Machine-learning estimates, not calculations

| Crystal | Functional | Remark | Work of separation per unit area [J m-2] |
|---|---|---|---|
| β′-TaRu (101) on a layered LiNbO2 (0001) substrate | ML-estimated r2SCAN+rVV10 | this method failed a lab check: work of separation | 0.96 |